Surrogate-model predictions

## monoclinic HfO2, (Fe_i + Ta_Hf) complex
ML-HSE06 hybrid DFT results
remark: shallow levels aren't counted
(+/0) defect level above the top of the valence band: 4.42 eV

## monoclinic Ga2O3, (N_O + Ag_Ga) complex
ML-HSE06 hybrid DFT results
remark: shallow levels aren't counted
(+/0) defect level above the top of the valence band: 2.12 eV

## rutile GeO2, (Zr_Ge + C_O) complex
ML-HSE06 hybrid DFT results
remark: shallow levels aren't counted
(6+/4+) defect level above the top of the valence band: 0.79 eV

## theta-Al2O3 (space group C2/m), (Se_O + As_O) complex
surrogate HSE06 hybrid DFT results
remark: shallow levels aren't counted
(+/0) defect level above the top of the valence band: 2.89 eV

## zinc-blende BN, (H_i + Hf_B) complex
ML-predicted HSE06 hybrid DFT results
remark: shallow levels aren't counted
(2+/0) defect level above the top of the valence band: 2.8 eV

## anatase TiO2 (space group I41/amd), Hf on Ti's site next to Zn on Ti's site
ML-HSE06 hybrid DFT results
remark: shallow levels aren't counted
(0/2−) defect level above the top of the valence band: 1.17 eV

## bixbyite In2O3 (space group Ia-3), (Fe_i + Si_In) complex
surrogate HSE06 hybrid DFT results
remark: shallow levels aren't counted
(3+/2+) defect level above the top of the valence band: 1.77 eV

## 4H-SiC (space group P63mc), N on C's site next to interstitial Li
ML-HSE06 hybrid DFT results
remark: shallow levels aren't counted
(2+/0) defect level above the top of the valence band: 2.28 eV

## Si-I, (Fe_i + V_Si) complex
ML-HSE06 hybrid DFT results
remark: shallow levels aren't counted
(0/−) defect level above the top of the valence band: 0.81 eV

## α-quartz SiO2, (Cu_i + Na_Si) complex
estimated HSE06 hybrid DFT results
remark: shallow levels aren't counted
(3+/2+) defect level above the top of the valence band: 0.01 eV

## monoclinic ZrO2, (W_Zr + N_O) complex
estimated HSE06 hybrid DFT results
remark: shallow levels aren't counted
(+/0) defect level above the top of the valence band: 3.46 eV

## Cu2O (space group Pn-3m), (Ti_Cu + Sn_Cu) complex
ML-predicted HSE06 hybrid DFT results
remark: shallow levels aren't counted
(+/0) defect level above the top of the valence band: 1.24 eV

## cubic Y2O3, (Ta_Y + C_O) complex
ML-predicted HSE06 hybrid DFT results
remark: shallow levels aren't counted
(4+/3+) defect level above the top of the valence band: 2.33 eV

## hexagonal La2O3, (C_i + Sr_La) complex
ML-predicted HSE06 hybrid DFT results
remark: shallow levels aren't counted
(+/−) defect level above the top of the valence band: 3.16 eV